Co3Ge7W3C2 (#74)
functional: ML-r2SCAN meta-GGA
modulus of rigidity (G): 103 GPa

CsYGeS4 (#4), at a temperature of 300 K
functional: ML-r2SCAN meta-GGA
isotopically pure lattice thermal conductivity: 1.01 W m⁻¹ K⁻¹

KTbTe4 (P4/nbm)
functional: ML-HSE06 with spin–orbit coupling
valence-band hole effective mass: 0.302 mₑ

AgIn2PSe2 (#9)
functional: ML-HSE06 hybrid DFT
predicted band-gap energy: 0.89 eV

Hf5Si3 on top of silicon(111), with segregated As
functional: ML-r²SCAN with HSE06 band edges
remark: this method failed a lab check
n-type barrier height: 0.40 eV

amorphous Nb58Hf27La15 oxide
functional: ML-r²SCAN+rVV10
remark: a learned potential made the glass
energy of formation ΔEf: -3.22 eV per atom

amorphous Si59Sc30Mg11 oxynitride with 5% N
functional: ML-r2SCAN meta-GGA
remark: a learned potential made the glass
per-atom formation energy: -3.03 eV per atom

erbium dihydride on top of silicon(111)
functional: ML-r2SCAN meta-GGA
interfacial energy σ: 0.48 J/m2

Ca6SbAs2I3 (#12)
functional: ML-r²SCAN+rVV10
CBM effective mass: 0.46 mₑ

amorphous Zn78Al13Zr9 oxide
functional: ML-r2SCAN meta-GGA
remark: a learned potential made the glass
zero-frequency dielectric constant: 13.1

Mg5SrO6 (C2/m), interstitial Mg
functional: ML-HSE06 hybrid DFT
remark: further charges may be stable
ε(1+/0) − Ev: 5.44 eV

HfZr2Si4P (#119), (001) face
functional: ML-r2SCAN meta-GGA
γ_surf: 1.30 J/m2

iridium(001)/gallium phosphate (01−12) (berlinite type) interface
functional: ML-r²SCAN+rVV10 with HSE06 band edges
n-type barrier height: 2.81 eV

LiAl5O2N4 (#13)
functional: ML-r2SCAN meta-GGA
CBM effective mass: 0.42 mₑ

amorphous W53Ir42Zr5
functional: ML-r2SCAN meta-GGA
remark: a learned potential made the glass
energy of formation ΔEf: 0.02 eV per atom

AgGa2Te4 (#121), (112) face
functional: ML-r2SCAN meta-GGA
γ_surf: 0.26 J/m2

CeCd4P4PbSe15 (#62)
functional: ML-HSE06 hybrid DFT
optical dielectric constant: 7.21

Ba16Co8O29 (#1)
functional: ML-HSE06 hybrid DFT
predicted band-gap energy: 2.15 eV

amorphous Y0.7Ti0.3O1.41N0.16/4H-SiC interface
functional: ML-r²SCAN with hybrid band edges
remark: a learned potential made the glass; this method failed a lab check
conduction band discontinuity ΔEc (positive if higher in Y0.7Ti0.3O1.41N0.16): -0.12 eV

Nb2Ni3Zn (#69)
functional: ML-r2SCAN meta-GGA
predicted band-gap energy: 0.00 eV

V2WAl (#40)
functional: ML-r2SCAN meta-GGA
modulus of rigidity (G): 76 GPa

Ta2CoSe6 homobilayer
functional: ML-r²SCAN+rVV10
remark: this method failed a lab check
reversible work of separation per unit interface area: 0.348 J/m2

osmium(0001)/zirconia(101) (tetragonal zirconia structure) interface
functional: ML-r²SCAN+rVV10
remark: this method failed a lab check
interfacial cleavage energy: 1.57 J/m2

Hf0.69Ti0.19Y0.12O1.94 glass
functional: ML-r2SCAN meta-GGA
remark: a learned potential made the glass
zero-frequency dielectric constant: 20.7